Neural-network predictions for real and hypothetical materials (not simulated directly):

ML-HSE06 run on Ca8Ga12O25(O2) in R3m, no. 160 finished: estimated Eg = 4.42 eV
ML-HSE06 run on Sr9Y10Mg6Te30 in P4_222, no. 93 finished: estimated Eg = 1.63 eV
ML-HSE06 run on LiWO2(AsO4) in C2/c, no. 15 finished: estimated Eg = 4.75 eV
ML-HSE06 run on Mg24TaZn3C12 in P2_13, no. 198 finished: estimated Eg = 0.00 eV
ML-HSE06 run on K6Ba3Se8O2 in P2_1/c, no. 14 finished: estimated Eg = 2.10 eV
ML-GW (G0W0 from r²SCAN) run on Ca4Nb2AlGaO12 in P2_1/c, no. 14 finished: estimated Eg = 5.51 eV
ML-HSE06 run on Si2Se in P21212 finished: estimated Eg = 0.67 eV
ML-HSE06 run on Na2BeSnAs2 in P-1, no. 2 finished: estimated Eg = 1.12 eV